Ag₉Ba₁₅Ca₉InPd₆ [Pmmn, orthorhombic] / ML-r²SCAN / ΔH_f: -0.36 eV atom⁻¹
Ag₃C₃Ca₉Cl₁₇ [Fdd2, orthorhombic] / ML-HSE06 / predicted bandgap: 3.71 eV
GeNa₂O₄Zn [Pc, monoclinic], neutral O vacancy, O-rich / ML-r²SCAN / E_form: 4.05 eV
Bi₂Te₃ [R-3m, rhombohedral], interstitial Bi diffusion, ion charge: 3, path: the easiest / ML-r2SCAN+rVV10 on a learned potential's paths / migration energy barrier: 1.07 eV
Cu₂O₅Y₂ [Pbam, orthorhombic] / ML-r2SCAN+U / hole effective mass m_h*: 3.21 m_0
Al₁₂K₃Os₄Zn [C2/c, monoclinic] / ML-r2SCAN+rVV10 / shear elastic modulus: 27.9 GPa
ML GaS/MoSi₂(110) interface / ML-r2SCAN+rVV10 with HSE06 band edges (remark: this method failed a lab check) / barrier height Φ_Bn: 0.54 eV
junction between In₀.₁₈₇₅Ga₀.₈₁₂₅As₀.₈₁₂₅Sb₀.₁₈₇₅ and Cd₀.₅Mg₀.₅Se₀.₆₂₅Te₀.₃₇₅, coherently strained to (001)-oriented AlP₀.₄₃₇₅Sb₀.₅₆₂₅ / ML-HSE06 + SOC (remark: this method failed a lab check) / valence-band edge of In₀.₁₈₇₅Ga₀.₈₁₂₅As₀.₈₁₂₅Sb₀.₁₈₇₅ above that of Cd₀.₅Mg₀.₅Se₀.₆₂₅Te₀.₃₇₅: 0.76 eV